Machine-learning estimates:

crystal & method & remark & result \\
\hline
β-(Al$_{0.375}$Ga$_{0.625}$)$_{2}$O$_{3}$–β-(Al$_{0.625}$Ga$_{0.375}$)$_{2}$O$_{3}$ heterointerface, coherently strained to ($\bar{2}$01)-oriented β-AlIn$_{0.25}$Ga$_{0.75}$O$_{3}$ & an ML model of a dielectric-dependent hybrid + spin-orbit coupling & this method failed a lab check & VBO (β-Al$_{0.75}$Ga$_{1.25}$O$_{3}$ − β-Al$_{1.25}$Ga$_{0.75}$O$_{3}$) 0.2 eV \\
β-(In$_{0.25}$Ga$_{0.75}$)$_{2}$O$_{3}$–β-Al$_{0.25}$In$_{0.5}$Ga$_{1.25}$O$_{3}$ heterointerface, coherently strained to (001)-oriented β-Al$_{0.5}$Ga$_{1.5}$O$_{3}$ & an ML model of a dielectric-dependent hybrid + spin-orbit coupling & this method failed a lab check & VBO (β-In$_{0.5}$Ga$_{1.5}$O$_{3}$ − β-Al$_{0.25}$In$_{0.5}$Ga$_{1.25}$O$_{3}$) -0.1 eV \\